Estimated by a model fitted to DFT

surrogate r2SCAN+rVV10 predicts that R3m KNO3(11-20) on Pnma BaCu2S2(001) has a work of separation per unit area of 0.6 J/m^2. surrogate r2SCAN+rVV10 gives the Ni(111)–Zr-terminated orthorhombic perovskite-structured CaZrO<sub>3</sub>(010) interface (remark: this method failed a lab check: a work of adhesion's change between two substrates) an interface separation energy of 1.62 J/m^2.